{"compound": "trigonal RhZn3Ge", "space_group": "P321", "system": "(11-21)-oriented surface", "method": "ML-r²SCAN", "workfunction [eV]": 4.48}
{"compound": "In0.5625Al0.4375As0.9375Sb0.0625/Cd0.375Mg0.625S0.625Se0.125Te0.25 interface on a (001) GaSb substrate", "method": "ML-HSE06 + SOC", "remark": "this method failed a lab check", "Ec(Cd0.375Mg0.625S0.625Se0.125Te0.25) - Ec(In0.5625Al0.4375As0.9375Sb0.0625) [eV]": 0.43}
{"compound": "Al4NiW4Au", "space_group": "I4/m", "method": "ML-r²SCAN", "estimated energy gap [eV]": 0.00}
{"compound": "monoclinic Hf2MnCaSe6", "space_group": "C2/m", "system": "(10-1)-oriented surface", "method": "ML-r²SCAN+rVV10", "E_surf [J/m²]": 0.51}
{"compound": "trigonal Ta2Sc", "space_group": "P-3m1", "system": "(10-12)-oriented surface", "method": "ML-r²SCAN+rVV10", "workfunction [eV]": 3.81}
{"compound": "orthorhombic Ga4Al2ZrSr3Ge", "space_group": "Immm", "system": "(001)-oriented surface", "method": "ML-r²SCAN", "workfunction [eV]": 2.15}
{"compound": "rhombohedral AgLa4Cl3", "space_group": "R-3m", "method": "ML-HSE06", "estimated energy gap [eV]": 0.00}
{"compound": "Hg0.125Zn0.75Mg0.125S/AlxGa1−xAs (x = 0.5625) interface on a (001) MgS0.25Se0.75 substrate", "method": "ML-HSE06 + SOC", "remark": "this method failed a lab check", "Ec(Al0.5625Ga0.4375As) - Ec(Hg0.125Zn0.75Mg0.125S) [eV]": 0.54}